Learned estimates of DFT results for possibly hypothetical materials (not first-principles results):

ML-r2SCAN+rVV10 run on CuTa2Si2 in Immm finished: energy of formation = -0.4 eV per atom